Within ML-r²SCAN, BaCa2NiSnO7 (P-1, triclinic) is found to have a G-modulus of 59 GPa.
Within ML-r2SCAN with HSE06's shift, amorphous C57Lu28P15 oxide (remark: a learned potential made the glass; this method failed a lab check) is found to have an estimated Eg (Tauc) of 6.4 eV.
A (331) slab of ZrPt3 (Fm-3m, cubic) was studied in ML-r2SCAN+rVV10, where its E_vac − EF equals 4.7 eV.
A neutral v_O center in Sr2VO4 (P4122, tetragonal) (O-rich growth conditions) was studied in ML-r²SCAN, where its defect formation enthalpy ΔHf equals 4.8 eV.